Machine-learning estimates, not calculations

Calculations on P63/mcm Hf5Si3(0001) on Pm-3m HoHg(111) with ML-estimated r2SCAN+rVV10 yield a work of separation of 2.9 J/m².
With ML-estimated r2SCAN+rVV10, we obtain for hexagonal La(0001) covered by TaGe2(0001) a work of separation of 2.78 J/m².
With ML-estimated r2SCAN+rVV10, we obtain for TmIn3(100) covered by MoP(0001) a work of separation of 3.44 J/m².
Calculations on Fm-3m LaTe(100) on Fm-3m CsF(110) with ML-estimated r2SCAN+rVV10 (remark: this method failed a lab check: work of separation) yield a work of separation of 0.66 J/m².
Calculations on PbClF(001) covered by KTaO3(110) with ML-estimated r2SCAN+rVV10 yield a work of separation of 0.69 J/m².
Calculations on HfRu(110) covered by PdSi(011) with ML-estimated r2SCAN+rVV10 yield a work of separation of 3.73 J/m².
Calculations on CoCr2O4(100) covered by RuS2(100) with ML-estimated r2SCAN+rVV10 yield a work of separation of 1.81 J/m².
Calculations on I-4 ZnGa2Te4(100) on P21/c TlAsS2(001) with ML-estimated r2SCAN+rVV10 yield a work of separation of 0.28 J/m².
Calculations on LuIr2(111) covered by Ac(111) with ML-estimated r2SCAN+rVV10 yield a work of separation of 3.55 J/m².
With ML-estimated r2SCAN+rVV10, we obtain for hexagonal La(0001) covered by SmRh(111) a work of separation of 2.75 J/m².
Calculations on P-3m1 TiSe2(0001) on Pm-3m RuAl(110) with ML-estimated r2SCAN+rVV10 yield a work of separation of 1.59 J/m².
Calculations on I4/mcm TiSb2(112) on Pm-3m SrHg(100) with ML-estimated r2SCAN+rVV10 yield a work of separation of 1.8 J/m².